Q: What does ML-r2SCAN+U and HSE06 give for CaPrCrSnO6 (P31m)?
A: The maximum thin-film energy harvesting figure of merit is 0.69 GPa.

Task: estimate the ML-r2SCAN result for tetragonal Gd2VO4(PO4) (I-4m2).
Answer: maximum thin-film energy harvesting figure of merit 0.87 GPa

Q: What does ML-r2SCAN give for trigonal Mg5Zn2SbP5 (P3m1)?
A: The maximum thin-film energy harvesting figure of merit is 1.51 GPa.

Q: What does ML-r2SCAN+rVV10 and HSE06 give for ZnMnTeSe (R3m)?
A: The maximum thin-film energy harvesting figure of merit is 0.06 GPa.

Task: estimate the ML-r2SCAN result for trigonal MgZnSnF6 (P312).
Answer: maximum thin-film energy harvesting figure of merit 2.52 GPa

Task: estimate the ML-r2SCAN result for orthorhombic BaTl2O3S (Imm2).
Answer: maximum thin-film energy harvesting figure of merit 1.61 GPa

Q: What does ML-r2SCAN give for Be3P2S8 (P-4n2)?
A: The maximum thin-film energy harvesting figure of merit is 0.13 GPa.

Q: What does ML-r2SCAN give for cubic La19Y9Al2O45 (I-43m)?
A: The maximum thin-film energy harvesting figure of merit is 0.38 GPa.